Estimated by a model fitted to DFT

Q: What does ML-estimated r2SCAN+rVV10 give for a cubic YbHg(100)/cubic Mo3Si(100) junction?
A: The work of separation is 2.68 J/m².

Q: What does ML-estimated r2SCAN+rVV10 give for Pm-3m HoTl(110) on Im-3m Li(100)?
A: The work of separation is 1.48 J/m².

Q: What does ML-estimated r2SCAN+rVV10 give for a hexagonal PdTe(10-11)/tetragonal Hf2Ge(101) junction?
A: The work of separation is 2.57 J/m².

Q: What does ML-estimated r2SCAN+rVV10 give for CuPd(110) on a TiSi(210) (FeB structure) substrate (remark: this method has passed no lab check, and failed one on pairs that react)?
A: The work of separation is 3.69 J/m².